{"formula": "ordered AuIn0.5Al0.5Te2", "sg": "I-42m, no. 121", "case": "vacancy-mediated Au self-diffusion, ion charge: 1, path: the easiest", "xc": "ML-HSE06 on a learned potential's paths", "activation energy for migration [eV]": 0.73}
{"formula": "Mg3CN", "sg": "Pm-3m, no. 221", "case": "vacancy-mediated N self-diffusion, path: the easiest", "xc": "ML-r²SCAN on a learned potential's paths", "activation energy for migration [eV]": 2.22}